Neural-network predictions for real and hypothetical materials.

When Au3Cu on AlGaSb2(110) is calculated with ML-r2SCAN with HSE06 band edges (remark: this method failed a lab check), the ΦBn is 0.53 eV.

When an YB12 contact to In2AsP(001) is calculated with ML-r2SCAN with HSE06 band edges (remark: this method failed a lab check), the ΦBn is -0.17 eV.

We ran ML-r2SCAN with HSE06 band edges on YCu2 on 4H-SiC(0001) (remark: this method failed a lab check) and found that its ΦBn is 1.31 eV.

When a VGe2 contact to GaP(110) is calculated with ML-r2SCAN with HSE06 band edges (remark: this method failed a lab check), the ΦBn is 1.24 eV.

We ran ML-r2SCAN with HSE06 band edges on a ScRu contact to ZnO(0001) (remark: this method failed a lab check) and found that its ΦBn is -0.65 eV.

When NbH2 on 4H-SiC(0001) is calculated with ML-r2SCAN with HSE06 band edges (remark: this method failed a lab check), the ΦBn is 0.63 eV.

When an YPb3 contact to GaN(10-10) is calculated with ML-r2SCAN with HSE06 band edges (remark: this method failed a lab check), the ΦBn is 0.78 eV.

When a ScPt contact to 4H-SiC(0001) is calculated with ML-r2SCAN with HSE06 band edges (remark: this method failed a lab check), the ΦBn is 1.40 eV.